Surrogate-model predictions (not first-principles results)

Task: estimate the ML-r2SCAN meta-GGA result for Fe₄₉Co₂₈B₂₀Zr₃ glass (remark: a learned potential made the glass).
Answer: density 7.6 g/cm³

Task: estimate the ML-r2SCAN meta-GGA result for amorphous Mo56Ta44 (remark: a learned potential made the glass).
Answer: density 13.0 g/cm³

Task: estimate the ML-r²SCAN+rVV10 result for amorphous Ge68Si32 oxide (remark: a learned potential made the glass).
Answer: density 3.2 g/cm³

Task: estimate the ML-r²SCAN+rVV10 result for Te₄₁As₃₀Se₂₉ glass (remark: a learned potential made the glass).
Answer: density 5.1 g/cm³

Q: What does ML-r²SCAN+rVV10 give for Si₀.₅₉B₀.₄₁O₁.₂₄N₀.₃₇ glass (remark: a learned potential made the glass)?
A: The density is 2.2 g/cm³.

Q: What does ML-r²SCAN+rVV10 give for amorphous Sn45Ge28In27 oxide (remark: a learned potential made the glass)?
A: The density is 6.1 g/cm³.

Task: estimate the ML-r²SCAN+rVV10 result for Ge₄₅Te₄₅In₁₀ glass (remark: a learned potential made the glass).
Answer: density 5.6 g/cm³

Task: estimate the ML-r²SCAN+rVV10 result for Ta₂O₅-doped La₂O₃ glass (5 mol% Ta₂O₅) (remark: a learned potential made the glass).
Answer: density 6.3 g/cm³

Q: What does ML-r²SCAN+rVV10 give for S₄₉Se₃₈Si₇Sb₆ glass (remark: a learned potential made the glass)?
A: The density is 3.1 g/cm³.

Task: estimate the ML-r²SCAN+rVV10 result for amorphous Mg45Al29B24Ba2 oxide (remark: a learned potential made the glass).
Answer: density 2.9 g/cm³

Task: estimate the ML-r²SCAN+rVV10 result for Al₂O₃-SiO₂-MgO glass (molar ratio 30.7:45.8:23.5) (remark: a learned potential made the glass).
Answer: density 2.8 g/cm³

Q: What does ML-r²SCAN+rVV10 give for Sb₂₀Si₄₀Sn₄₀ glass (remark: a learned potential made the glass)?
A: The density is 5.2 g/cm³.

Q: What does ML-r2SCAN meta-GGA give for Ni₆₃W₃₁P₆ glass (remark: a learned potential made the glass)?
A: The density is 13.1 g/cm³.

Task: estimate the ML-r²SCAN+rVV10 result for amorphous Sb26Nb8Se38Te28 (remark: a learned potential made the glass).
Answer: density 5.4 g/cm³

Task: estimate the ML-r²SCAN+rVV10 result for amorphous Zr87Ta13 oxide (remark: a learned potential made the glass).
Answer: density 5.9 g/cm³

Q: What does ML-r²SCAN+rVV10 give for amorphous Te21Se79 (remark: a learned potential made the glass)?
A: The density is 4.6 g/cm³.

Task: estimate the ML-r2SCAN meta-GGA result for W₄₀Ni₂₆P₂₆Si₈ glass (remark: a learned potential made the glass).
Answer: density 12.1 g/cm³

Q: What does ML-r²SCAN+rVV10 give for Al₂O₃-HfO₂-ZrO₂-Y₂O₃ glass (molar ratio 57.4:19.7:16.4:6.6) (remark: a learned potential made the glass)?
A: The density is 4.6 g/cm³.

Task: estimate the ML-r2SCAN meta-GGA result for B₅₄Ni₂₂In₁₂Si₁₂ glass (remark: a learned potential made the glass).
Answer: density 5.8 g/cm³

Q: What does ML-r²SCAN+rVV10 give for HfO₂-La₂O₃-Al₂O₃ glass (molar ratio 81:13.1:6) (remark: a learned potential made the glass)?
A: The density is 8.2 g/cm³.

Task: estimate the ML-r²SCAN+rVV10 result for Si₀.₇₂B₀.₁₉P₀.₀₉O₀.₃₇N₁.₀₅ glass (remark: a learned potential made the glass).
Answer: density 2.8 g/cm³

Q: What does ML-r2SCAN meta-GGA give for amorphous Ta74Lu26 (remark: a learned potential made the glass)?
A: The density is 14.3 g/cm³.

Q: What does ML-r2SCAN meta-GGA give for amorphous Ca36B40P24 (remark: a learned potential made the glass)?
A: The density is 2.5 g/cm³.

Task: estimate the ML-r²SCAN+rVV10 result for Te₆₅Ca₁₉Sn₁₁Si₅ glass (remark: a learned potential made the glass).
Answer: density 5.1 g/cm³